Predictions of a model fitted to DFT for possibly hypothetical materials.

We ran ML-DFT-r2SCAN on monoclinic Ba₃Ga₄Si₂ (100) [C2/m, no. 12] and found that its work function is 2.7 eV.
We ran ML-DFT-r2SCAN on the (100) surface of Cr3Si5B [Cmcm] and found that its work function is 4.5 eV.